Machine-learning estimates, not calculations

| crystal | theory | remark | result |
|---|---|---|---|
| P-6m2 MoP(10-11) on P63/mmc Re(0001) | ML-predicted r2SCAN+rVV10 | - | work per unit area to separate the interface into two free surfaces 4.6 J m-2 |
| P63/mmc BaAgSb(0001) covered by Fm-3m Ir(111) | ML-predicted r2SCAN+rVV10 | this method failed a lab check: work of separation | work per unit area to separate the interface into two free surfaces 1.1 J m-2 |
| I41/a BaMoO4(001) covered by Fm-3m PtIn2(111) | ML-predicted r2SCAN+rVV10 | this method failed a lab check: work of separation | work per unit area to separate the interface into two free surfaces 0.6 J m-2 |
| Fm-3m LaH2(110) covered by Fm-3m NbC(100) | ML-predicted r2SCAN+rVV10 | - | work per unit area to separate the interface into two free surfaces 1.4 J m-2 |
| Mg(0001)/RuB2(110) | ML-predicted r2SCAN+rVV10 | this method has passed no lab check, and failed one on pairs that react | reversible work per unit area to separate the interface into two free surfaces 2.6 J m-2 |
| P-3m1 SnSe2(0001) covered by P4/mbm Hf3Ge2(110) | ML-predicted r2SCAN+rVV10 | this method failed a lab check: work of separation | work per unit area to separate the interface into two free surfaces 3.2 J m-2 |
| F-43m ZnSe(100) covered by C2/m Sr2Ru3O10(10-1) | ML-predicted r2SCAN+rVV10 | this method failed a lab check: work of separation | work per unit area to separate the interface into two free surfaces 1.1 J m-2 |
| Cu(111)/C49-type TiSi2(001) | ML-predicted r2SCAN+rVV10 | this method has passed no lab check, and failed one on pairs that react | reversible work per unit area to separate the interface into two free surfaces 3 J m-2 |
| I-43d Cu15Si4(100) on I4/m Ti4O5(001) | ML-predicted r2SCAN+rVV10 | - | work per unit area to separate the interface into two free surfaces 2 J m-2 |
| P-3m1 Ta2C(0001) covered by P42/mnm Ti2N(110) | ML-predicted r2SCAN+rVV10 | - | work per unit area to separate the interface into two free surfaces 4.1 J m-2 |
| I41/a BaWO4(001) covered by Fm-3m CaO(100) | ML-predicted r2SCAN+rVV10 | - | work per unit area to separate the interface into two free surfaces 0.5 J m-2 |
| Cmcm YGe3(001) on P-3m1 AgScSe2(0001) | ML-predicted r2SCAN+rVV10 | this method failed a lab check: work of separation | work per unit area to separate the interface into two free surfaces 1.4 J m-2 |
| Pm-3m NdCd(100) covered by P63mc MoN(10-10) | ML-predicted r2SCAN+rVV10 | - | work per unit area to separate the interface into two free surfaces 3.1 J m-2 |
| P21/c TaON(11-1) covered by Im-3m Fe(110) | ML-predicted r2SCAN+rVV10 | this method failed a lab check: work of separation | work per unit area to separate the interface into two free surfaces 2.4 J m-2 |
| P4/mmm MnPd(001) covered by Fm-3m LaS(100) | ML-predicted r2SCAN+rVV10 | - | work per unit area to separate the interface into two free surfaces 2 J m-2 |
| Pm-3m ZrRu(111) covered by P63/mcm Sc5Ge3(0001) | ML-predicted r2SCAN+rVV10 | - | work per unit area to separate the interface into two free surfaces 4.3 J m-2 |
| Fm-3m NaBr(110) covered by I-42d CuInSe2(110) | ML-predicted r2SCAN+rVV10 | - | work per unit area to separate the interface into two free surfaces 0.6 J m-2 |
| P42/mnm RuO2(101) covered by P-6m2 WN(10-10) | ML-predicted r2SCAN+rVV10 | - | work per unit area to separate the interface into two free surfaces 2.1 J m-2 |
| Fd-3m Co3O4(100) covered by P63mc MoN(10-10) | ML-predicted r2SCAN+rVV10 | this method failed a lab check: work of separation | work per unit area to separate the interface into two free surfaces 3.5 J m-2 |
| Im-3m Mo(110) covered by Pa-3 PdAs2(110) | ML-predicted r2SCAN+rVV10 | - | work per unit area to separate the interface into two free surfaces 3.4 J m-2 |
| P21/c LaTaO4(100) covered by Pm-3m PrMg(110) | ML-predicted r2SCAN+rVV10 | this method failed a lab check: work of separation | work per unit area to separate the interface into two free surfaces 1.3 J m-2 |
| Mo(110) on TiSi2(001) (C49 structure) | ML-predicted r2SCAN+rVV10 | this method has passed no lab check, and failed one on pairs that react | reversible work per unit area to separate the interface into two free surfaces 4.1 J m-2 |
| Fm-3m VH2(111) on Pm-3m YZn(100) | ML-predicted r2SCAN+rVV10 | - | work per unit area to separate the interface into two free surfaces 2.5 J m-2 |
| Pm-3m TiRe(100) on R-3m NaRhO2(10-14) | ML-predicted r2SCAN+rVV10 | this method failed a lab check: work of separation | work per unit area to separate the interface into two free surfaces 4.6 J m-2 |